## Ca6BiSbN2 in R3m
ML-r2SCAN+rVV10 results
mean electron mass: 0.38 m_e